Calculated results with some random noise added

At the approximate HSE06 level, the As_N-Cd_Ga complex in wurtzite GaN (remark: As_N–Cd_Ga can rearrange into a lower defect) shows a neutral complex dissociation energy of 0.95 eV.
At the approximate HSE06 level, Al on Si's site next to F on O's site in α-quartz SiO2 shows a binding energy (positive if they attract) (Fermi level at the valence band's top) of 1.09 eV.
At the approximate HSE06 level, one P atom in place of a host C atom immediately neighbouring B on the C sublattice in diamond shows a binding energy of the pair in charge state 0 of 1.18 eV.
At the approximate HSE06 level, a complex of Sr occupying one Zr site and Cl at a site normally held by O at nearest-neighbour separation in monoclinic ZrO2 (space group P21/c) (remark: the host may rearrange around Sr_Zr(0)) shows a binding energy, neutral complex from neutral partners of 4.24 eV.
At the approximate HSE06 level, an extra H atom between lattice sites next to the H interstitial in HfSiO4 (space group I41/amd) shows a binding energy of the pair in charge state -2 of 0.2 eV.
According to approximate HSE06, the nearest-neighbour pair of Lu substituting for Hf and one Cu atom in an interstitial position in baddeleyite-type HfO2 has a binding energy (Fermi level at the host's own trapped hole's level) of 0.57 eV.
At the approximate HSE06 level, an empty O lattice site immediately neighbouring H at an interstitial site in alpha-Al2O3 (remark: the atom fills the vacancy) shows a binding energy of the +1 complex of 3.57 eV.
According to approximate HSE06, aluminum on the germanium site next to aluminum on the germanium site in α-quartz GeO2 has an energy lowering upon pairing, Al_Ge(-1) + Al_Ge(0) → Al_Ge–Al_Ge(-1) of 0.54 eV.
At the approximate HSE06 level, a complex of a magnesium vacancy and an extra, interstitial hydrogen atom in periclase (MgO) shows a binding energy of the -1 complex of 3.17 eV.
According to approximate HSE06, the B_Ga-N_As complex in zinc-blende GaAs has a binding energy (positive if they attract) (Fermi level at mid-gap) of -0.32 eV.
According to approximate HSE06, the V_N-H_i complex in β-Si3N4 has a complex binding energy with E_F at the valence band's top of -0.99 eV.
According to approximate HSE06, a hydrogen atom at an interstitial site beside titanium on the silicon site in 4H-SiC (space group P63mc) has a binding energy (attraction positive) for Ti_Si(0) + H_i(-1) → Ti_Si–H_i(-1) of 0.68 eV.